Task: estimate the ML-r²SCAN result for a neutral carbon-site vacancy in Sc2NiZnC in P4/mmm (C-rich chemical potentials).
Answer: ΔE_f 0.89 eV

Q: What does ML-r²SCAN+rVV10 give for B0.74Si0.19Ge0.04Zn0.03O1.6 glass (remark: a learned potential made the glass)?
A: The formation energy relative to the pure elements is -2.57 eV per atom.

Q: What does ML-r²SCAN with HSE06's shift give for Hf0.43Ti0.4Zr0.17O2 glass (remark: a learned potential made the glass; this method failed a lab check)?
A: The estimated Tauc gap energy E_T is 4.26 eV.

Task: estimate the ML-r²SCAN result for a neutral tantalum-site vacancy in TaMo in Fd-3m (Ta-rich chemical potentials).
Answer: ΔE_f 3.59 eV

Task: estimate the ML-r²SCAN+rVV10 with HSE06 band edges result for Pd(111) on Sn-ended CaSnO3(010) (orthorhombic perovskite structure).
Answer: φ_Bn 1.90 eV

Q: What does ML-r²SCAN give for La3O3(AsO4) in C2/m?
A: The estimated energy gap is 4.13 eV.

Q: What does ML-r²SCAN give for Sr3Mg5Al2Cr2O14 in Pmmn (remark: without LO-TO splitting)?
A: The ω_max(Γ) is 819 cm⁻¹.

Q: What does ML-HSE06 + SOC give for Cd0.0625Mg0.9375Te/Cd0.1875Mg0.8125Se0.1875Te0.8125 on a (001) CdTe substrate (remark: this method failed a lab check)?
A: The band offset VBM(Cd0.0625Mg0.9375Te) − VBM(Cd0.1875Mg0.8125Se0.1875Te0.8125) is -0.07 eV.

Q: What does ML-r²SCAN+rVV10 give for Cs2AgTmF6 in Pna21?
A: The hole effective mass is 8.7 mₑ.

Q: What does ML-r²SCAN with HSE06 band edges give for the LaRh2/AlGaN2 (10-10) interface (remark: this method failed a lab check)?
A: The φ_Bn is 2.36 eV.

Q: What does ML-r²SCAN+rVV10 give for C7H9N2O4P in P-1?
A: The conduction-band effective mass is 6.2 mₑ.

Q: What does an ML model of the study of adsorption in HSE06 (starting from r²SCAN+rVV10's structures) give for a (11-21) slab of ZrTi2B6 in P6/mmm?
A: The energy of sulfur adsorption with the Heyd–Scuseria–Ernzerhof (HSE06) functional is -2.67 eV.

Q: What does ML-TASK give for Mn2UO5 in P2_1/c?
A: The estimated energy gap is 1.03 eV.

Q: What does ML-r²SCAN with HSE06 band edges give for RhSn2 on In2AsP(001) (remark: this method failed a lab check)?
A: The φ_Bn is 0.01 eV.

Task: estimate the ML-HSE result for Rb2HfO3 in Cmcm.
Answer: clamped-ion dielectric permittivity ε(∞) 2.95

Q: What does ML-r²SCAN give for the (10-1) surface of Tl2Mn3Te6 in C2/m?
A: The surface energy per unit area is 0.21 J/m^2.

Q: What does ML-r²SCAN with HSE06 band edges give for ScB2 on diamond(001) (remark: this method failed a lab check)?
A: The φ_Bn is 4.09 eV.

Task: estimate the ML-r²SCAN+rVV10 with HSE06 band edges result for an AlGa3N4 (010) [wurtzite (11-20)]/ZnCN2 (110) heterostructure.
Answer: band offset VBM(AlGa3N4) − VBM(ZnCN2) 0.47 eV

Q: What does ML-r²SCAN+rVV10 give for CaSe (100)/AlAsO4 (10-12), lattice match 4 (remark: this method failed a lab check)?
A: The work of separation per unit area is 1.27 J/m^2.

Task: estimate the ML-r²SCAN result for a (0 5 1) slab of ZrW4C5 in Amm2.
Answer: surface energy per unit area 3.21 J/m^2

Task: estimate the ML-r²SCAN result for the (0001) surface of Hf3ZrN4 in R-3m.
Answer: ΔE_N* (r2SCAN) -1.26 eV

Q: What does ML-r²SCAN give for SiO2/HfO2 (amorphous, oxide dipole layer with Tc/Zr = 50/50) (remark: a learned potential made the glass; this method failed a lab check; the HfO2 is largely crystalline)?
A: The V_th shift is -0.204 V.

Q: What does ML-r²SCAN give for the (001) surface of ZrNb10VAsTe15 in Pm?
A: The ΔE_H* (r2SCAN) is -0.85 eV.

Task: estimate the ML-r²SCAN+rVV10 result for ZnSiO3 (110)/RbI (110) (remark: this method failed a lab check).
Answer: work of separation per unit area 0.52 J/m^2